# Learned estimates of DFT results

ML-r2SCAN predicts that amorphous Ta75Si12B6Ni7 (remark: a learned potential made the glass) has a mass density of 14.59 g/cm³.

ML-r2SCAN+rVV10 predicts that non-crystalline As$_{0.41}$Sb$_{0.19}$Se$_{0.4}$ (remark: a learned potential made the glass) has a mass density of 4.92 g/cm³.

ML-r2SCAN+rVV10 predicts that amorphous Ag21Sb23Te53Se3 (remark: a learned potential made the glass) has a mass density of 6.53 g/cm³.

ML-r2SCAN+rVV10 predicts that non-crystalline Si$_{0.65}$P$_{0.19}$Ti$_{0.16}$O$_{2.095}$ (remark: a learned potential made the glass) has a mass density of 2.42 g/cm³.

ML-r2SCAN+rVV10 predicts that non-crystalline AlZrHfYO$_{x}$N$_{y}$ (Al:Zr:Hf:Y = 72:19:5:4, O:N = 78:22) (remark: a learned potential made the glass) has a mass density of 4.20 g/cm³.

ML-r2SCAN predicts that a-Co$_{0.82}$Ge$_{0.05}$B$_{0.13}$ (remark: a learned potential made the glass) has a mass density of 8.56 g/cm³.

ML-r2SCAN+rVV10 predicts that non-crystalline La$_{0.52}$Hf$_{0.21}$P$_{0.15}$Zn$_{0.12}$O$_{1.695}$ (remark: a learned potential made the glass) has a mass density of 6.37 g/cm³.

ML-r2SCAN+rVV10 gives non-crystalline Ge$_{0.19}$As$_{0.05}$Te$_{0.24}$Se$_{0.52}$ (remark: a learned potential made the glass) a mass density of 4.60 g/cm³.

ML-r2SCAN predicts that amorphous Ca76Sc15La9 (remark: a learned potential made the glass) has a mass density of 2.14 g/cm³.

ML-r2SCAN+rVV10 predicts that amorphous Sn73Ga17Zn10 oxide (remark: a learned potential made the glass) has a mass density of 6.36 g/cm³.

ML-r2SCAN+rVV10 predicts that non-crystalline Ga$_{0.21}$Te$_{0.13}$Se$_{0.66}$ (remark: a learned potential made the glass) has a mass density of 4.71 g/cm³.

ML-r2SCAN+rVV10 predicts that non-crystalline Si$_{0.48}$Al$_{0.31}$Zr$_{0.21}$O$_{1.845}$ (remark: a learned potential made the glass) has a mass density of 3.12 g/cm³.

ML-r2SCAN+rVV10 gives non-crystalline Bi$_{0.32}$As$_{0.41}$S$_{0.27}$ (remark: a learned potential made the glass) a mass density of 5.69 g/cm³.

ML-r2SCAN+rVV10 predicts that amorphous Al44Mg24Ge21Bi11 oxide (remark: a learned potential made the glass) has a mass density of 4.24 g/cm³.

ML-r2SCAN+rVV10 predicts that non-crystalline In$_{0.48}$Zn$_{0.45}$Al$_{0.07}$O$_{1.275}$ (remark: a learned potential made the glass) has a mass density of 6.15 g/cm³.

ML-r2SCAN+rVV10 gives non-crystalline Ga$_{0.7}$Al$_{0.24}$Ge$_{0.06}$O$_{1.53}$ (remark: a learned potential made the glass) a mass density of 4.74 g/cm³.

ML-r2SCAN+rVV10 predicts that non-crystalline Te$_{0.51}$Ge$_{0.28}$B$_{0.16}$Al$_{0.05}$O$_{1.895}$ (remark: a learned potential made the glass) has a mass density of 4.72 g/cm³.

ML-r2SCAN+rVV10 gives non-crystalline Zr$_{0.76}$Si$_{0.24}$O$_{2}$ (remark: a learned potential made the glass) a mass density of 4.73 g/cm³.

ML-r2SCAN+rVV10 gives non-crystalline Zn$_{0.11}$Si$_{0.89}$ (remark: a learned potential made the glass) a mass density of 3.73 g/cm³.

ML-r2SCAN+rVV10 gives amorphous Sc29Ge8Se44S19 (remark: a learned potential made the glass) a mass density of 4.07 g/cm³.

ML-r2SCAN+rVV10 predicts that non-crystalline Ga$_{0.26}$Se$_{0.74}$ (remark: a learned potential made the glass) has a mass density of 4.51 g/cm³.

ML-r2SCAN+rVV10 predicts that non-crystalline As$_{0.36}$Sb$_{0.37}$Se$_{0.27}$ (remark: a learned potential made the glass) has a mass density of 5.38 g/cm³.

ML-r2SCAN+rVV10 gives amorphous Bi94Sr6 oxide (remark: a learned potential made the glass) a mass density of 8.10 g/cm³.

ML-r2SCAN+rVV10 gives non-crystalline In$_{0.64}$Zn$_{0.28}$Si$_{0.08}$O$_{1.4}$ (remark: a learned potential made the glass) a mass density of 6.25 g/cm³.